## PtSi(011) [Pnma] on an InSe(0001) [P6₃/mmc] substrate
ML-r2SCAN+rVV10 with HSE06 band edges results
remark: this method failed a lab check
electron barrier: -0.1 eV

## PmBi2S4Br (P-3), S vacancy
ML-HSE06 hybrid DFT results
remark: further charges may be stable; 4f levels left out
transition level above valence band (+1/0): 1.7 eV

## Sr7ZrAl8Ga8 (P63/mmc)
ML-PBEsol + spin-orbit coupling results
phonon-limited resistivity at 300 K: 80 μΩ cm

## interface of KNb₀.₅Ta₀.₅O₃ with LaGaO₃ on a (001) SrSnO₃ substrate
an ML model of a dielectric-dependent hybrid + spin-orbit coupling results
remark: this method failed a lab check
electron barrier from the first layer into the second: 2.1 eV

## Ga₂La₃Sn₃ (111) (Cmcm)
ML-r2SCAN meta-GGA results
surface energy: 0.8 J/m²

## CrNi5La6 (Cmmm)
ML-r2SCAN meta-GGA results
plasma frequency: 3.4 eV

## Ba₂MnO₇P₂ (C2/c)
ML-r2SCAN+U results
bulk modulus: 71 GPa

## RbAs3Br4F8 (Pbcn)
ML-HSE06 hybrid DFT results
estimated band gap: 4.6 eV

## Ag₂RbS₃SeTa (010) (Pc)
ML-r2SCAN meta-GGA results
ionization energy: 5.4 eV

## Al₂BGeLa₂ (Cmcm)
ML-r2SCAN meta-GGA results
phonon-limited resistivity at 300 K: 69 μΩ cm

## MgO₆Pt₃ (Cmmm), point defect N_O
ML-HSE06 hybrid DFT results
remark: further charges may be stable
transition level above valence band (0/-1): 0.3 eV

## amorphous Se90Al10 oxide
ML-r2SCAN+rVV10 results
remark: a learned potential made the glass
density: 4.1 g/cm³

## PtHf on amorphous Al2O3 with 4.5 O/nm² between them
ML-r2SCAN meta-GGA results
remark: a learned potential made the glass
unrelaxed work of separation: 3.5 J/m²

## amorphous La₂₀.₆Si₁₂.₅Ti₃.₇O₆₃.₂
an ML model of a learned potential results
density: 4.9 g/cm³

## interface of In₀.₆₂₅Al₀.₃₇₅As₀.₆₂₅Sb₀.₃₇₅ with Hg₀.₆₂₅Cd₀.₃₇₅S₀.₈₇₅Se₀.₁₂₅ on a (001) Zn₀.₀₆₂₅Cd₀.₉₃₇₅Se substrate
ML-HSE06 + spin-orbit coupling results
remark: this method failed a lab check
hole barrier from the first layer into the second: 0.8 eV

## monolayer WS₂/RuAl(110) interface
ML-r2SCAN+rVV10 with HSE06 band edges results
remark: this method failed a lab check
electron barrier: 0.8 eV

## C₂O₆VZr (01-12) (R-3)
an ML model of the study of adsorption in HSE06+D4 (starting from r2SCAN's structures) results
adsorption energy of O by HSE06+D4: 0.4 eV

## H₁₆Ru₃Sr₅ (11-20) (R3m)
an ML model of the study of adsorption in HSE06 (starting from r2SCAN+rVV10's structures) results
adsorption energy of O by HSE06: 0.2 eV

## CdGa32Al3O36 (P3m1)
ML-r2SCAN meta-GGA results
bulk modulus: 102 GPa

## TbBiCl6 (Amm2), at 300 K
ML-r2SCAN+rVV10 results
isotopically pure lattice thermal conductivity: 1.3 W/(m K)

## Fe₅In₅O₁₆ (P1)
ML-r2SCAN+U results
mean linear thermal expansion at 300 K: 8 ppm/K

## AsRuSb (Pmn2₁)
ML-r2SCAN meta-GGA results
estimated band gap: 0.3 eV

## amorphous CoAlB (atomic ratio Co:Al:B = 71:13:16)
ML-r2SCAN meta-GGA results
remark: a learned potential made the glass
formation energy: 0.0 eV/atom

## Ca₆GaN₅ (P6₃/mcm), point defect C_N
ML-HSE06 hybrid DFT results
remark: further charges may be stable
transition level above valence band (0/-1): 1.4 eV